Surrogate-model predictions

When C on O's site next to a vacancy of Si in alpha-quartz SiO2 is calculated with ML-HSE06, the binding energy at E_F = the conduction band's bottom is -3.27 eV.